Surrogate-model predictions

crystal  symmetry  system  method  migration barrier [eV]
polar orthorhombic HfO2  #29  Pd(i) migration, +3 charge state  ML-DFT-HSE06  2.74